Predictions of a model fitted to DFT (not first-principles results)

Task: estimate the ML-r2SCAN with HSE06's shift result for melt-quenched amorphous Te-W-O (cation ratio Te:W = 90:10) (remark: a learned potential made the glass; this method failed a lab check).
Answer: estimated optical band gap Eg from the Tauc plot 3.51 eV